# Surrogate-model predictions for known or invented materials (not simulated directly)

ML-HSE06 run on PbCa₃S₄ (space group I-43m) finished: predicted bandgap = 3.0 eV
ML-PBE0 run on MnPb₇Co₈K₈F₄₈ (space group P312) finished: predicted bandgap = 4.9 eV
ML-HSE06 run on AlAu2O4 (space group C2/c) finished: predicted bandgap = 1.4 eV
ML-HSE06 run on RaBaP₄O₁₂ (space group P6₃22) finished: predicted bandgap = 6.9 eV
ML-DD-r2SCANH run on Sr₂SiO₄ (space group P4/mmm) finished: predicted bandgap = 6.5 eV
ML-HSE06 run on Sc₃O₄Cl (space group Cmcm) finished: predicted bandgap = 6.1 eV
ML-HSE06 run on Cu₆V₄Ca₂Se₆S₇ (space group R-3) finished: predicted bandgap = 0.5 eV
ML-HSE06 run on C₁₄H₁₆O₄S (space group P-1) finished: predicted bandgap = 4.3 eV
ML-HSE06+D3 run on CdBeGeSe₄ (space group I-4) finished: predicted bandgap = 2.5 eV
ML-HSE06 run on Sr₃P₂S₈ (space group R-3m) finished: predicted bandgap = 2.8 eV
ML-HSE06 run on Ag₃LiK₂F₁₂ (space group P-1) finished: predicted bandgap = 3.4 eV
ML-HSE06 run on C13H18ClNO2 (space group P-1) finished: predicted bandgap = 4.2 eV
ML-HSE06 run on IrGa₂Mn₃La₆O₂₄ (space group Cmmm) finished: predicted bandgap = 1.2 eV
ML-HSE06 run on Al₃Ge₂Pt₉Se₁₆ (space group C2/c) finished: predicted bandgap = 0.1 eV
ML-HSE06 run on GeFe₃Dy₈O₁₆ (space group P-4m2) (remark: 4f levels left out) finished: predicted bandgap = 2.2 eV
ML-HSE06 run on V₂YCaO₆ (space group P2₁) finished: predicted bandgap = 1.8 eV